CuAu(101) on top of ZnWO4(010) | ML-r2SCAN+rVV10 (remark: this method failed a lab check) | reversible work per unit area to separate the interface into two free surfaces: 0.71 J m-2
Cu3Au(111) on top of MgO(110) | ML-r2SCAN+rVV10 (remark: this method failed a lab check) | reversible work per unit area to separate the interface into two free surfaces: 1.67 J m-2
Ga(010) on top of LiYF4(101) | ML-r2SCAN+rVV10 (remark: this method failed a lab check) | reversible work per unit area to separate the interface into two free surfaces: 0.32 J m-2
Ca(001) on top of LaAlO3(10−10) | ML-r2SCAN+rVV10 (remark: this method failed a lab check) | reversible work per unit area to separate the interface into two free surfaces: 1.17 J m-2
Ru(0001) on top of Ni2B(101) | ML-r2SCAN+rVV10 (remark: this method failed a lab check) | reversible work per unit area to separate the interface into two free surfaces: 4.82 J m-2
Rh(111) on top of Sr-ended SrHfO3(010) | ML-r2SCAN+rVV10 (remark: this method failed a lab check) | reversible work per unit area to separate the interface into two free surfaces: 1.13 J m-2
Au(001) on top of GaPO4(01−12) | ML-r2SCAN+rVV10 (remark: this method failed a lab check) | reversible work per unit area to separate the interface into two free surfaces: 0.59 J m-2
Cu(111) on top of β-gallia-type Ga2O3(010) | ML-r2SCAN+rVV10 (remark: this method failed a lab check) | reversible work per unit area to separate the interface into two free surfaces: 1.72 J m-2
In(101) on top of La2SiO5(−101) | ML-r2SCAN+rVV10 (remark: this method failed a lab check) | reversible work per unit area to separate the interface into two free surfaces: 0.61 J m-2
Ba(110) on AlF3(01−12) (rhombohedral trifluoride structure) | ML-r2SCAN+rVV10 (remark: this method failed a lab check) | reversible work per unit area to separate the interface into two free surfaces: 1.14 J m-2
Ni(001) on top of YB6(111) | ML-r2SCAN+rVV10 (remark: this method failed a lab check) | reversible work per unit area to separate the interface into two free surfaces: 3.33 J m-2
Nb(110) on top of Ti2N(111) | ML-r2SCAN+rVV10 (remark: this method failed a lab check) | reversible work per unit area to separate the interface into two free surfaces: 3.59 J m-2
La(111) on Zr-ended CaZrO3(010) (orthorhombic perovskite structure) | ML-r2SCAN+rVV10 (remark: this method failed a lab check) | reversible work per unit area to separate the interface into two free surfaces: 1.75 J m-2
Al(001) on top of Sn-ended SrSnO3(010) | ML-r2SCAN+rVV10 (remark: this method failed a lab check) | reversible work per unit area to separate the interface into two free surfaces: 2.38 J m-2
Sn(100) on OsO2(110) (rutile structure) | ML-r2SCAN+rVV10 (remark: this method failed a lab check) | reversible work per unit area to separate the interface into two free surfaces: 1.83 J m-2
Bi(0001) on top of Ta2O5(100) | ML-r2SCAN+rVV10 (remark: this method failed a lab check) | reversible work per unit area to separate the interface into two free surfaces: 0.33 J m-2